We used a machine-learned model to estimate what the named method would give for every value below; these are not calculations or measurements. Some random noise has been added.

The value we adopt for the estimated r2SCAN segregation energy per atom (most stable interface position minus a position inside the semiconductor) of one Ru atom in an interstitial position at the interface of LaGa2 (relaxed from COD 8101139) on Si(001) (remark: an idealized interface) is about -1.8 eV.
When Mg substituting for Ge at an interface site in the Nb/Ge(111) stack (remark: an idealized interface) is treated with estimated r2SCAN, the interfacial segregation energy is -1.98 eV.
Method: estimated r2SCAN; property: bulk-to-interface segregation energy; structure: the In-on-Ge substitution at the interface that Ge(110) forms with ZrGe (FeB type) (remark: an idealized interface); value: -0.4 eV.
Checked the estimated r2SCAN energy of segregation (dopant at the optimal interface site minus dopant in the semiconductor) for a single Ga atom replacing Si at the junction of TaB2 and Si(110) (remark: an idealized interface) and got -1.1 eV.
The estimated HSE06 number for the binding energy (separated minus paired, all defects neutral) of interstitial Au in the first coordination shell of the Li-on-Ge substitution in SiGe, ordered as zinc blende (the real alloy is random) is 3.77 eV.
Within estimated HSE06, the binding energy (energy released when two neutral defects form a neutral pair) for a single W atom replacing Ge in the first coordination shell of Bi on the Ge sublattice in Ge (Fd-3m) comes to 1.2 eV.
